compound; symmetry; case; functional; WF [eV]
La12YIn3; P4/mmm; (210)-oriented surface; ML-r²SCAN; 2.99